# Output of a DFT surrogate for possibly hypothetical materials (not calculations)

formula  space group  system  theory  remark  result
triclinic Mn₄As₂OF₂₀  P1̄, no. 2  -  ML-r2SCAN+U  -  mean electron mass 3.5 electron masses
monoclinic Ba₂V₂Si₃O₁₃(001)  Pm, no. 6  -  an ML model of the study of adsorption in HSE06 (starting from r2SCAN's structures)  -  adsorption energy of F by HSE06 1.38 eV
glassy Mg₀.₈₃Al₀.₁₇O₀.₈₈₆N₀.₁₃₂  -  -  ML-r²SCAN  a learned potential made the glass  estimated gap with tail states 2.58 eV
Co(0001) contact to ML ZrSe₂  -  -  ML-r2SCAN+rVV10 with HSE06 band edges  this method failed a lab check  electron barrier 0.27 eV
rhombohedral selenium trioxide  R3̄c, no. 167  -  ML-HSE  without LO-TO splitting  top optical phonon 878 cm⁻¹
PdPS  P213  (110) surface  an ML model of the study of adsorption in HSE06 (starting from r2SCAN's structures)  -  adsorption energy of C by HSE06 3.54 eV
amorphous Mg61As39 oxide  -  -  an ML model of a learned potential  -  density 3.47 g/cm³
a-HfO₂/Ga₂AsP gate stack  -  -  ML-r2SCAN with hybrid band edges  a learned potential made the glass; this method failed a lab check  electron barrier 1.68 eV
amorphous B61Y28Co11  -  -  ML-r²SCAN  a learned potential made the glass  density 5.01 g/cm³
triclinic Sr₄Ca₆As₅Br₅(110)  P1̄, no. 2  -  ML-r²SCAN  -  ionization potential 3.72 eV
PbHfO3/BaTiO3 on PrScO3(001)  -  -  an ML model of a dielectric-dependent hybrid + SOC  this method failed a lab check  electron barrier from the first layer into the second -0.69 eV
hexagonal BN(0001)/tetragonal TlInSe₂(100) interface  -  -  ML-r2SCAN+rVV10 with HSE06 band edges  -  valence offset (film less substrate) -1.01 eV
tetragonal Sr₂Ga₃Cu₅O₁₁  P4/mmm, no. 123  -  ML-HSE  -  estimated band gap 2.00 eV
hexagonal Ti₅Ge₃  P6₃/mcm, no. 193  vacancy-mediated titanium self-diffusion, path: the easiest  ML-r2SCAN on a learned potential's paths  -  migration barrier 1.62 eV
I-42d CdGeAs2(101) on C2/m Ga2O3(100)  -  -  ML-r2SCAN+rVV10  this method failed a lab check  work of separation 0.37 J/m²
monolayer MoS2 on W(111)  -  -  ML-r2SCAN+rVV10  -  unrelaxed work of separation 2.20 J/m²
PbSnO₃/CaSnO₃ heterostructure, (001) orientation, at the in-plane lattice constant of CaZrO₃  -  -  an ML model of a dielectric-dependent hybrid + SOC  this method failed a lab check  electron barrier from the first layer into the second 0.36 eV
cubic Rh₆Ge₅  F4̄3m, no. 216  point defect V(Rh)[0], Rh-rich  ML-r²SCAN  -  defect formation energy 0.79 eV
face-centered cubic nickel  -  dilute-limit Te incorporation  ML-r²SCAN  -  heat of solution from its element 0.73 eV
P4/nmm NaMgAs(101) on I4/mmm Sr2ZnN2(001)  -  -  ML-r2SCAN+rVV10 with HSE06 band edges  -  valence offset (film less substrate) 0.10 eV
PrPtAl4Si2  P4/mmm  -  ML-r²SCAN  -  energy of formation -0.69 eV per atom
rhombohedral Ac₂HfP₂N₆  R3̄m, no. 166  -  ML-r²SCAN  without LO-TO splitting  top optical phonon 1000 cm⁻¹
tetragonal TiTaC₂  P4/mmm, no. 123  vacancy-mediated carbon self-diffusion, path: the easiest  ML-r2SCAN on a learned potential's paths  -  migration barrier 4.11 eV
Mg6InSn  P4/mmm  -  ML-r²SCAN  -  bulk modulus 45.8 GPa